an ML model of an optimally tuned hybrid with spin-orbit coupling gives SrHfTi2O6 in P-1 an estimated energy gap of 2.42 eV.

ML-RPBE predicts that the (130) surface of La6RuZn5 in Immm has a DFT-RPBE adsorption energy E_ads of H of -0.60 eV.

ML-r²SCAN+rVV10 predicts that Y2NiSe4 in Fd-3m (at 300 K) has an isotopically pure κph of 3.4 W/(m·K).

ML-r²SCAN+rVV10 gives the (0001) NaMoSn2 surface in P-6m2 an E_vac − EF of 2.49 eV.

ML-r²SCAN+rVV10 gives a hafnium(0001) coating on lanthanum indate (010) (remark: this method failed a lab check) a work of separation (WoS) of 4.18 J/m2.

ML-HSE06 gives Sr4SnTe5 in R-3m an estimated energy gap of 2.00 eV.

ML-r²SCAN+rVV10 with HSE06 band edges predicts that a thallium(0001) coating on lanthanum indate (010) has an n-type Schottky barrier height of 1.70 eV.

ML-r2SCAN gives the (001) SrRu2O2 surface in I4/mmm an E_ads of H2O (r2SCAN) of -0.83 eV.